Estimates from a network trained on simulations for possibly hypothetical materials:

At the ML-r2SCAN level, amorphous Zr78Ti22 oxide (remark: a learned potential made the glass) shows a DC dielectric constant of 25.0.
At the ML-r2SCAN level, non-crystalline FeH (atomic ratio Fe:H = 70:30, mass density 2.433 g cm⁻³) (remark: a learned potential made the glass) shows a DC dielectric constant of 13.1.
According to ML-r2SCAN, non-crystalline tellurium hafnium tungsten oxide (Hf/(Te+Hf+W) = 0.14, W/(Te+Hf+W) = 0.08) (remark: a learned potential made the glass) has a DC dielectric constant of 20.7.
At the ML-r2SCAN level, non-crystalline TeLaOx (Te:La = 69:31) (remark: a learned potential made the glass) shows a DC dielectric constant of 18.1.
At the ML-r2SCAN level, non-crystalline AlTaSiOx (Al:Ta:Si = 59:27:14) (remark: a learned potential made the glass) shows a DC dielectric constant of 9.7.
According to ML-r2SCAN, non-crystalline Si-Zr-O-N (cation ratio Si:Zr = 89:11, N/(N+O) = 0.84) (remark: a learned potential made the glass) has a DC dielectric constant of 9.7.
At the ML-r2SCAN level, amorphous Zr7Se55Te38 (remark: a learned potential made the glass) shows a DC dielectric constant of 22.0.
At the ML-r2SCAN level, amorphous Zr39Al33Hf28 oxide (remark: a learned potential made the glass) shows a DC dielectric constant of 17.7.